Learned estimates of DFT results (not simulated directly).

With ML-r2SCAN meta-GGA, we obtain for ordered Rb0.2K0.8H (C2/m) a mean electron mass of 0.61 electron masses.
With ML-r2SCAN meta-GGA, we obtain for Ti4Fe3CoW4O24 (P-31c) a mean electron mass of 4.8 electron masses.
With ML-r2SCAN+rVV10, we obtain for Cs3Li4PbI7Cl2 (R3m) a mean electron mass of 0.69 electron masses.
With ML-r2SCAN+U, we obtain for Mg2TaVO6 (P21/m) a mean electron mass of 3.1 electron masses.
With ML-r2SCAN+U, we obtain for Co3Mn2O7 (cobalt manganese oxide) (Cmc2_1) a mean electron mass of 3.1 electron masses.
Calculations on SrSb2O6 (P-31m) with ML-r2SCAN meta-GGA yield a mean electron mass of 0.42 electron masses.
Calculations on Na4Br3ClO12 (P4/m) with ML-r2SCAN meta-GGA yield a mean electron mass of 0.95 electron masses.
Calculations on Mn2InF7 (manganese indium fluoride) (I4_1/acd) with ML-r2SCAN+U yield a mean electron mass of 0.55 electron masses.
With ML-r2SCAN meta-GGA, we obtain for FeAs2S4 (C2/m) a mean electron mass of 1.23 electron masses.
With ML-r2SCAN+rVV10, we obtain for CsVPS5 (P-1) a mean electron mass of 6.5 electron masses.
Calculations on Mg4WN4 (magnesium tungsten nitride) (P-1) with ML-r2SCAN meta-GGA yield a mean electron mass of 0.87 electron masses.
Calculations on K2CaMgSb2 (potassium calcium magnesium antimonide) (Pmc2_1) with ML-r2SCAN+rVV10 yield a mean electron mass of 0.31 electron masses.
Calculations on Al6Ge4O15 (R3) with ML-r2SCAN+U yield a mean electron mass of 1.53 electron masses.
With ML-r2SCAN+U, we obtain for Y2GePuO6 (R3) a mean electron mass of 25.0 electron masses.
Calculations on YGaF6 (yttrium gallium fluoride) (R-3) with ML-r2SCAN meta-GGA yield a mean electron mass of 0.62 electron masses.
Calculations on Ni2Y2O5 (nickel yttrium oxide) (I-42m) with ML-r2SCAN meta-GGA yield a mean electron mass of 1.85 electron masses.
With ML-r2SCAN+rVV10, we obtain for Ge11H10ClVO3 (P2_1) a mean electron mass of 5.2 electron masses.
With ML-r2SCAN+rVV10, we obtain for MnGa12H12 (C2/m) a mean electron mass of 0.51 electron masses.
Calculations on VP5Rh6O24 (I-42m) with ML-r2SCAN meta-GGA yield a mean electron mass of 4.4 electron masses.
Calculations on Sr2CdTeO6 (P21/c) with ML-r2SCAN meta-GGA yield a mean electron mass of 0.38 electron masses.
With ML-r2SCAN+rVV10, we obtain for Cs2Ba5Cd2In2Te10 (I41md) a mean electron mass of 0.62 electron masses.
With ML-r2SCAN+rVV10, we obtain for SeH3NH3Se4H5O6 (P1) a mean electron mass of 2.03 electron masses.
With ML-r2SCAN meta-GGA, we obtain for NaAg3HfTe4 (sodium silver hafnium telluride) (P-43m) a mean electron mass of 0.86 electron masses.
With ML-r2SCAN meta-GGA, we obtain for tetragonal KRb2InF6 a mean electron mass of 0.58 electron masses.